Estimates for ideal, clean interfaces

formula & theory & remark & work of separation [J/m²] \\
\hline
Ba(110) on N-ended TaN(0001) (tungsten carbide structure) & ML-r2SCAN+rVV10 & this method has passed no lab check, and failed one on pairs that react & 3.59 \\
Fm-3m Co2FeAl(111) on Pm-3n V3Sn(111) & ML-r2SCAN+rVV10 & - & 5.62 \\
Pnnm PtGe2(110) on P63/mcm Y5Si3(0001) & ML-r2SCAN+rVV10 & - & 2.76 \\
MnF2(110) (P42/mnm)/SnO2(110) (P42/mnm) interface & ML-r2SCAN+rVV10 & - & 1.94 \\
ScN(100) (Fm-3m)/RbDyO2(0001) (R-3m) interface & ML-r2SCAN+rVV10 & - & 0.27 \\
MgB2(10-10) (P6/mmm)/HfSiO4(110) (I41/amd) interface & ML-r2SCAN+rVV10 & this method failed a lab check: work of separation & 1.75 \\
Be(0001) in contact with Al-terminated V2AlC(0001) & ML-r2SCAN+rVV10 & this method has passed no lab check, and failed one on pairs that react & 2.58 \\
TbHg(100) (Pm-3m)/PtGe(001) (Pnma) interface & ML-r2SCAN+rVV10 & - & 3.19 \\
Ni(001) in contact with ReO3(110) & ML-r2SCAN+rVV10 & this method has passed no lab check, and failed one on pairs that react & 1.38 \\
Fe(110) in contact with α-silicon nitride-type Si3N4(0001) & ML-r2SCAN+rVV10 & this method failed its lab check & 2.7 \\
ZnS(111)A (F-43m)/Cs2SnCl6(111) (Fm-3m) interface & ML-r2SCAN+rVV10 & - & 0.38 \\
TmIn3(110) (Pm-3m)/NaMgAs(001) (P4/nmm) interface & ML-r2SCAN+rVV10 & this method failed a lab check: work of separation & 0.78 \\
La(001) in contact with BaF2(110) & ML-r2SCAN+rVV10 & this method failed a lab check: a work of adhesion's change between two substrates & 0.67 \\
Al(111) in contact with brookite-type TiO2(001) & ML-r2SCAN+rVV10 & this method failed a lab check: a work of adhesion's change between two substrates & 1.27 \\
Pm-3m NbO(100) on Pm-3m Ca3SnO(100) & ML-r2SCAN+rVV10 & this method failed a lab check: work of separation & 1.84 \\
R-3 Mo3Te4(10-11) on Fm-3m HfO2(110) & ML-r2SCAN+rVV10 & this method failed a lab check: work of separation & 0.67 \\
ZrRh3(110) (Pm-3m)/ErMg(110) (Pm-3m) interface & ML-r2SCAN+rVV10 & - & 4.41 \\
HoAs(100) (Fm-3m)/InS(010) (Pnnm) interface & ML-r2SCAN+rVV10 & this method failed a lab check: work of separation & 0.69 \\
CuCl(110) (F-43m)/Na2Se(110) (Fm-3m) interface & ML-r2SCAN+rVV10 & - & 0.63 \\
Pm-3m Pd3Sn(100) on R-3m NaScO2(0001) & ML-r2SCAN+rVV10 & this method failed a lab check: work of separation & 0.72 \\
HfIr3(100) (Pm-3m)/PmPo(100) (Fm-3m) interface & ML-r2SCAN+rVV10 & - & 3.17 \\
MoSi2(101) (I4/mmm)/LaSF(001) (P4/nmm) interface & ML-r2SCAN+rVV10 & this method failed a lab check: work of separation & 0.94 \\
LaSeF(10-10) (P63/mmc)/MoO3(100) (Pnma) interface & ML-r2SCAN+rVV10 & - & 0.44 \\
Hf5Ge3(10-10) (P63/mcm)/SrNbO3(100) (Pnma) interface & ML-r2SCAN+rVV10 & - & 2.82 \\